Properties predicted by machine learning for real and hypothetical materials:

With ML-r2SCAN, we obtain for Zn2TeSe [Cm] a static εr of 10.1.

With ML-r2SCAN, we obtain for Sm2GeO5 [C2/c] a static εr of 11.8.

Calculations on CsGe2S3 [R-3m] with ML-r2SCAN yield a static εr of 8.8.

With ML-r2SCAN, we obtain for Lu2HfO5 [P2_1/c] a static εr of 18.3.

Calculations on Cd(VO)2(PO4)2 [P21/c] with ML-r2SCAN+U yield a static εr of 10.1.

Calculations on Cs2(OH)Br [P2_1/m] with ML-r2SCAN and r2SCAN+rVV10 yield a static εr of 6.41.

With ML-r2SCAN and HSE06, we obtain for ZnInRhO4 [Imma] a static εr of 9.8.

With ML-r2SCAN and r2SCAN+rVV10, we obtain for Ga4Si2Ag3Te4P3Se2 [P-1] a static εr of 12.2.

With ML-r2SCAN, we obtain for Na2Se4O6·2H2O [C2] a static εr of 6.26.

With ML-r2SCAN, we obtain for YAlAs2 [Pmc2_1] a static εr of 17.8.

With ML-r2SCAN, we obtain for MgCd2Te2S [Cmc2_1] a static εr of 9.1.

Calculations on BaBiO3 [P2_1/c] with ML-r2SCAN yield a static εr of 37.3.

With ML-r2SCAN+U, we obtain for CaMnAlO4 [Pnma] a static εr of 11.6.

With ML-r2SCAN, we obtain for RbInCr2O8 [C2/m] a static εr of 7.0.

With ML-r2SCAN+U+rVV10 and HSE06, we obtain for CoMnO2 [R-3m] a static εr of 14.4.

Calculations on BaTi2O5 [Pccn] with ML-r2SCAN yield a static εr of 19.8.